Neural-network predictions for real and hypothetical materials (not calculations)

ML-r2SCAN+U gives triclinic K2Mo4O13 a bulk modulus of 30 GPa.
ML-r2SCAN with HSE06 band edges gives a lithium substitutional on strontium in SrWO4 (strontium tungsten oxide) [#88] (growth conditions most conducive to defect formation) (remark: further charges may be stable) a formation energy with Fermi level in mid gap of 0.6 eV.
ML-DFT-r2SCAN gives the B4S(010) surface [#36] a surface energy of 1.7 J/m2.
ML-DFT-r2SCAN gives a-ZrO2-Ga2O3-La2O3 (molar ratio 75:17.5:7.5) (remark: a learned potential made the glass) a static dielectric constant of 21.
ML-DFT-r2SCAN gives a-Ti0.39Ta0.35W0.26O1.04N0.93 (remark: a learned potential made the glass) a static dielectric constant of 26.
ML-DFT-r2SCAN gives the a-Al2O3/Ti3Os interface (remark: a learned potential made the glass; this method failed a lab check) an effective work function of 3.7 eV.
ML-r2SCAN with HSE06 band edges predicts that GdB2 in contact with AlN(000-1) (remark: this method failed a lab check; 4f levels left out) has an electron barrier of 1.9 eV.
ML-DFT-r2SCAN predicts that KMn2V7S12 [#10] has an energy of formation of -1.3 eV/atom.
ML-r2SCAN+rVV10 predicts that monolayer MoSSe (S side down) contacted by Y(10-10) has a unrelaxed work of separation of 3.0 J/m².
ML-DFT-r2SCAN predicts that a neutral Ba vacancy in Ba2Cu3O5 [Cmmm] (Ba-rich) has a defect formation energy of 7.3 eV.
ML-DFT-HSE06 gives CaFe4Ag3Se4O16 [P2] an estimated band gap of 2.7 eV.
ML-r2SCAN+rVV10 gives amorphous Hf87Te13 oxide (remark: a learned potential made the glass) a Young's modulus of 129 GPa.
ML-r2SCAN+rVV10 predicts that a film of Au(001) on Si-terminated FeSi-structured CoSi(111) (remark: this method failed a lab check) has a work of separation of 2.7 J/m².
ML-DFT-r2SCAN predicts that Mg3Al3Si3MoC3N7 [#7] has an energy of formation of -1.0 eV/atom.
ML-DFT-r2SCAN predicts that NaFe6AsP3 [#164] has an estimated band gap of 0.0 eV.
ML-DFT-r2SCAN predicts that the MgTi4Co5(0001) surface [#166] has an adsorption energy of CO by r2SCAN of -2.4 eV.
ML-DFT-r2SCAN predicts that the (010) surface of MgGeN2 [Pmc21] has an ionization energy of 4.7 eV.
ML-r2SCAN+rVV10 gives Cd3BePoTe3 [#160] an estimated band gap of 1.0 eV.
ML-r2SCAN+rVV10 with HSE06 band edges gives a film of Cu3Sn(001) on Rb2O(111) (remark: this method failed a lab check) an electron barrier of 2.1 eV.
ML-DFT-r2SCAN predicts that BaTi4O9 [P321] has an estimated band gap of 3.3 eV.
ML-r2SCAN+U gives NiOH [P2/m] a bulk modulus of 112 GPa.
ML-r2SCAN+rVV10 predicts that a neutral vacant cadmium site in CdSnAs2 (cadmium tin diarsenide) [#122] (Cd-rich) has a defect formation energy of 2.2 eV.
ML-DFT-HSE06 predicts that the Zn2InPN4(110) surface [#31] (from the bulk band edges) has an ionization energy of 5.6 eV.
ML-r2SCAN+rVV10 with HSE06 band edges predicts that the NbO2(101)/SiC(110) (F-43m) heterojunction has a valence offset (film less substrate) of 0.5 eV.